Values estimated by a neural network for possibly hypothetical materials (not calculations):

[ML-r²SCAN] Rh4GaMoN [Cmcm, orthorhombic]: colour parameter L* = 82.7